Estimated by a model fitted to DFT

4H-SiC (P63mc), As-on-Si substitution and one Co atom in an interstitial position side by side / ML-predicted HSE06 (remark: shallow levels aren't counted) / distance of the +2/+1 level below the conduction band 1.28 eV